Machine-learning estimates, not calculations

* FePt(100) deposited on RbLuS2(10-14): ML-predicted r²SCAN+rVV10 (remark: this method failed a lab check: work of separation) work of separation per unit area 1.24 J/m2
* Ti2InN(0001) deposited on TaN(10-11) [P-6m2]: ML-predicted r²SCAN+rVV10 work of separation per unit area 4.47 J/m2